InP/Mg0.9375Hg0.0625S grown on Hg0.375Mg0.625S(001) / ML-HSE06 with spin–orbit coupling (remark: this method failed a lab check) / electron barrier from the first layer into the second: 0.53 eV